# ML estimates for possibly hypothetical materials

Ni5PZr (space group P4/mmm), (1 0 3) surface; ML-r²SCAN; direction-averaged surface stress (tensile positive): 2.51 N/m
AsBiSSn (space group Pmm2), (0 0 1) surface; ML-r2SCAN+rVV10; direction-averaged surface stress (tensile positive): 0.34 N/m
AsNaTe2Ti2 (space group R-3m), (01-12) surface; ML-r2SCAN+rVV10; direction-averaged surface stress (tensile positive): 0.63 N/m
FFrHO3P (space group P-1), (0 2 -1) surface; ML-r²SCAN; direction-averaged surface stress (tensile positive): 0.20 N/m
GePdPtSi (space group I-4m2), (3 1 2) surface; ML-r²SCAN; direction-averaged surface stress (tensile positive): 1.59 N/m
La4Sb3As (space group C2/m), (100) surface; ML-r2SCAN+rVV10; direction-averaged surface stress (tensile positive): 0.83 N/m
BCo4La (space group P6/mmm), (10-11) surface; ML-r²SCAN; direction-averaged surface stress (tensile positive): 1.32 N/m
Ba24GeNb15O64 (space group R3m), (0001) surface; ML-r²SCAN; direction-averaged surface stress (tensile positive): 0.35 N/m
SrLaAgTe3 (space group Cmcm), (001) surface; ML-r2SCAN+rVV10; direction-averaged surface stress (tensile positive): -0.05 N/m
BaC2N2O2 (space group R-3c), (11-20) surface; ML-r²SCAN; direction-averaged surface stress (tensile positive): 0.21 N/m
Nb3Sn4Y2 (space group Pnma), (1 0 0) surface; ML-r²SCAN; direction-averaged surface stress (tensile positive): 1.48 N/m
O4TaY (space group Pnna), (1 0 1) surface; ML-r²SCAN; direction-averaged surface stress (tensile positive): 0.54 N/m
SiZr (space group Pnma), (0 0 1) surface; ML-r²SCAN; direction-averaged surface stress (tensile positive): 1.07 N/m
SrNi2Ge2 (space group I4/mmm), (001) surface; ML-r²SCAN; direction-averaged surface stress (tensile positive): 0.76 N/m
AsCo2GaMn2Pd2 (space group R-3m), (01-111) surface; ML-r²SCAN; direction-averaged surface stress (tensile positive): 2.00 N/m
PdZn4Zr (space group P6/mmm), (0001) surface; ML-r²SCAN; direction-averaged surface stress (tensile positive): 0.85 N/m
F6MnNa2 (space group P6_3mc), (10-10) surface; ML-r2SCAN+U; direction-averaged surface stress (tensile positive): 0.10 N/m
IrNi7 (space group Fm-3m), (1 1 0) surface; ML-r²SCAN; direction-averaged surface stress (tensile positive): 2.08 N/m
AlAsO6Y2 (space group R-3), (10-14) surface; ML-r²SCAN; direction-averaged surface stress (tensile positive): 2.05 N/m
half-Heusler CuMgSn, (1 0 0) surface; ML-r²SCAN; direction-averaged surface stress (tensile positive): 0.08 N/m
Cd6Nd (space group P4/mmm), (1 0 3) surface; ML-r²SCAN; direction-averaged surface stress (tensile positive): 0.78 N/m
Ca4O8RhTa (space group Cmmm), (1 5 1) surface; ML-r²SCAN; direction-averaged surface stress (tensile positive): 0.59 N/m
La2N4Sr3 (space group C2/m), (3 1 -2) surface; ML-r²SCAN; direction-averaged surface stress (tensile positive): 1.09 N/m
Sr3ZnTa2O9 (space group P-3m1), (0001) surface; ML-r²SCAN; direction-averaged surface stress (tensile positive): -1.31 N/m